Machine-learning estimates, not calculations

With ML-estimated r²SCAN+rVV10, we obtain for a tetragonal LaOCl (001)/cubic Ba2MgWO6 (100) junction a work of interfacial separation of 0.6 J/m^2. With ML-estimated r²SCAN+rVV10, we obtain for I4/mcm Zr2Ni(110) on P-3m1 Sc2C(10-10) a work of interfacial separation of 2.7 J/m^2. Calculations on Fd-3m MgCu2(100) on P21 HfZrO4(001) [ferroelectric hafnia (100)] with ML-estimated r²SCAN+rVV10 (remark: this method failed a lab check: work of separation) yield a work of interfacial separation of 1.6 J/m^2. Calculations on an AlB2-type YSi2 (10-11)/InSe (0001) (P-6m2) junction with ML-estimated r²SCAN+rVV10 (remark: this method failed a lab check: work of separation) yield a work of interfacial separation of 0.3 J/m^2. Calculations on a fcc Ag (100)/tetragonal BaCu2O2 (101) junction with ML-estimated r²SCAN+rVV10 (remark: this method failed a lab check: work of separation) yield a work of interfacial separation of 0.7 J/m^2. With ML-estimated r²SCAN+rVV10, we obtain for P4/mmm CoPt(100) on Pmn21 WTe2(001) a work of interfacial separation of 1.4 J/m^2. Calculations on Pnma BaSi2O5(100) on Fm-3m BaF2(111) with ML-estimated r²SCAN+rVV10 yield a work of interfacial separation of 0.4 J/m^2. With ML-estimated r²SCAN+rVV10, we obtain for Fd-3m LuIr2(110) on Cc Cu2SnS3(010) (remark: this method failed a lab check: work of separation) a work of interfacial separation of 3 J/m^2. With ML-estimated r²SCAN+rVV10, we obtain for a β′-TaRu (111)/L-Mg2NF (001) junction (remark: this method failed a lab check: work of separation) a work of interfacial separation of 2.6 J/m^2. With ML-estimated r²SCAN+rVV10, we obtain for Pb(001) on Y-ended YB2(0001) (aluminium diboride structure) (remark: this method has passed no lab check, and failed one on pairs that react) a work of separation (WoS) of 1.7 J/m^2. With ML-estimated r²SCAN+rVV10, we obtain for a bcc Cr (111)/trigonal SnS2 (0001) junction (remark: this method failed a lab check: work of separation) a work of interfacial separation of 3.6 J/m^2. With ML-estimated r²SCAN+rVV10, we obtain for a L12 Ni3Si (110)/hexagonal SrPd5 (11-21) junction a work of interfacial separation of 3.4 J/m^2.